formula & space group & functional & long-wavelength limit of the optical refractive index n∞ \\
\hline
TcMnCl6 & P-31m, trigonal & ML-r²SCAN+U+rVV10 shifted to the HSE06 gap & 2.05 \\
KCoTe2MoH6Au & C2/c, monoclinic & ML-r²SCAN shifted to the HSE06 gap+SOC & 2.72 \\
MnFe2Ti3P6O24 & P1, triclinic & ML-r²SCAN+U shifted to the HSE06 gap & 1.83 \\
Sr4P2O & P21/m, monoclinic & ML-r²SCAN shifted to the HSE06 gap+SOC & 2.55 \\